{"compound": "tetragonal Y6InTe2Pd4", "space_group": "#139", "method": "ML-r²SCAN", "elastic constant (C66) [GPa]": 33.7}
{"compound": "tetragonal InRh4Ca2Sb3", "space_group": "#115", "method": "ML-r²SCAN", "elastic constant (C66) [GPa]": 37.3}
{"compound": "triclinic BiSe2Br4", "space_group": "#2", "method": "ML-r2SCAN+rVV10", "elastic constant (C66) [GPa]": 6.6}
{"compound": "Hf3SnB", "space_group": "Cmcm", "method": "ML-r²SCAN", "elastic constant (C66) [GPa]": 107.1}
{"compound": "orthorhombic GaRhScGe", "space_group": "#47", "method": "ML-r²SCAN", "elastic constant (C66) [GPa]": 62.2}
{"compound": "Cs4InSbCl12", "space_group": "I41/amd", "method": "ML-r2SCAN+rVV10", "elastic constant (C66) [GPa]": 7.4}
{"compound": "ScRu2B4", "space_group": "Immm", "method": "ML-r²SCAN", "elastic constant (C66) [GPa]": 190.5}
{"compound": "tetragonal YZn2Si3Bi10Pt3", "space_group": "#139", "method": "ML-r²SCAN", "elastic constant (C66) [GPa]": 30.0}
{"compound": "SrCaBeNAs", "space_group": "Cmc21", "method": "ML-r2SCAN+rVV10 and r2SCAN", "elastic constant (C66) [GPa]": 49.4}
{"compound": "orthorhombic Au3Cu2In5Mg6Sr4", "space_group": "#62", "method": "ML-r²SCAN", "elastic constant (C66) [GPa]": 27.4}
{"compound": "monoclinic CaBiTe3", "space_group": "#14", "method": "ML-r²SCAN", "elastic constant (C66) [GPa]": 16.3}
{"compound": "SrMg3SiN4", "space_group": "I41/a", "method": "ML-r²SCAN", "elastic constant (C66) [GPa]": 80.9}
{"compound": "Sr2CaAs2", "space_group": "Cmc21", "method": "ML-r2SCAN+rVV10 and r2SCAN", "elastic constant (C66) [GPa]": 27.0}
{"compound": "V3Cu2B6", "space_group": "Cmmm", "method": "ML-r²SCAN", "elastic constant (C66) [GPa]": 192.7}
{"compound": "triclinic C12H22O4Sr", "space_group": "#2", "method": "ML-r2SCAN+rVV10", "elastic constant (C66) [GPa]": 8.1}
{"compound": "monoclinic SnAg4Hf", "space_group": "#12", "method": "ML-r²SCAN", "elastic constant (C66) [GPa]": 44.1}